# Properties predicted by machine learning for materials that may not exist

Formula & Method & Remark & Electron barrier from GaAs0.625Sb0.375 into In0.125Al0.3125Ga0.5625As [eV] \\
\hline
GaAs0.625Sb0.375/In0.125Al0.3125Ga0.5625As on AlAs0.3125Sb0.6875(001) & ML-HSE06+SOC & this method failed a lab check & 0.12 \\